Q: What does ML-r2SCAN with HSE06's shift give for amorphous Hf64Nb36 oxide (remark: a learned potential made the glass; this method failed a lab check)?
A: The estimated Tauc gap is 4.3 eV.

Q: What does ML-r2SCAN give for NaLi4V4 (space group P-3m1)?
A: The plasma frequency is 2.9 eV.

Task: estimate the ML-HSE06 + SOC result for the GaAs–AlxGa1−xP (x = 0.0625) heterointerface, coherently strained to (001)-oriented GaAs (remark: this method failed a lab check).
Answer: electron barrier from the first layer into the second 0.0 eV

Task: estimate the ML-r2SCAN result for a neutral N vacancy in SrCa2InN (space group P4/mmm) (N-rich).
Answer: formation energy 2.1 eV

Task: estimate the ML-r2SCAN result for potassium hexafluoroantimonate (space group R-3).
Answer: shear modulus 10 GPa

Q: What does ML-r2SCAN give for B2AlN3(010) (space group Imm2)?
A: The ionization energy is 5.8 eV.

Q: What does ML-r2SCAN with hybrid band edges give for a 1L-WSe2 channel with an a-Si0.8Sc0.2O1.9 dielectric (remark: a learned potential made the glass; this method failed a lab check)?
A: The electron barrier is 2.1 eV.

Q: What does ML-r2SCAN give for AlP(001) covered by WIr3?
A: The interface energy is 1.2 J/m².

Q: What does ML-r2SCAN+rVV10 with HSE06 band edges give for a silicon vacancy defect in SiSnS3 (space group Pnma) (in the growth that favours it most) (remark: further charges may be stable)?
A: The formation energy with Fermi level in mid gap is 1.6 eV.

Task: estimate the ML-r2SCAN+rVV10 on a learned potential's paths result for selenium vacancy migration in tantalum diselenide (space group P63/mmc) (ion charge: -2, path: the easiest).
Answer: migration barrier 1.4 eV

Task: estimate the ML-r2SCAN+rVV10 result for amorphous Ta2O5-ZrO2-BaO (molar ratio 47.1:33.8:19.1) (remark: a learned potential made the glass).
Answer: density 7.0 g/cm³

Q: What does ML-r2SCAN give for zirconium monoboride (space group Pnma)?
A: The phonon-limited resistivity at 300 K is 22 μΩ cm.

Q: What does ML-r2SCAN give for CaAl2SiS6 (space group Cccm)?
A: The formation energy is -1.3 eV per atom.

Task: estimate the ML-r2SCAN result for the Cd_Sb + Sb_Cd antisite pair in Cd2Sn2Sb3 (space group R-3m) (charge: 0).
Answer: energy to exchange two nearby atoms 0.8 eV

Q: What does ML-r2SCAN give for the (10-1) surface of Li3Mn3Ga2 (space group P2/m)?
A: The work function is 3.2 eV.

Q: What does ML-r2SCAN+rVV10 give for bilayer TaCrSe5 (remark: this method failed a lab check)?
A: The work of separation is 0.39 J/m².

Q: What does an ML model of the study of adsorption in HSE06 (starting from r2SCAN's structures) give for Co4Sn3S5(010) (space group Pca21)?
A: The adsorption energy of H by HSE06 is -0.3 eV.

Task: estimate the ML-r2SCAN result for a neutral tellurium vacancy defect in Ag3SbTe3 (space group Pnma) (Te-rich).
Answer: formation energy 1.3 eV

Q: What does ML-HSE06 + SOC give for the InxAl1−xSb (x = 0.375)–GaAs1−xSbx (x = 0.875) heterointerface, coherently strained to (001)-oriented GaAs0.3125Sb0.6875 (remark: this method failed a lab check)?
A: The hole barrier from the first layer into the second is 0.0 eV.

Task: estimate the ML-r2SCAN result for a neutral calcium vacancy defect in Ca5Zn2 (space group C2/c) (Ca-rich).
Answer: formation energy 1.2 eV

Q: What does ML-r2SCAN give for CuSc3O6 (space group P-31m)?
A: The static dielectric constant is 24.

Q: What does ML-r2SCAN+rVV10 give for amorphous La2O3-TiO2 (37.4 mol% TiO2, balance La2O3) (remark: a learned potential made the glass)?
A: The formation energy is -3.7 eV/atom.

Q: What does ML-r2SCAN give for Zr19Ti3Si4Ir3Se10 (space group I4/mmm)?
A: The estimated band gap is 0.0 eV.

Q: What does ML-r2SCAN with HSE06's shift give for amorphous SnO2-Al2O3 (molar ratio 70.1:29.9) (remark: a learned potential made the glass; this method failed a lab check)?
A: The estimated Tauc gap is 3.0 eV.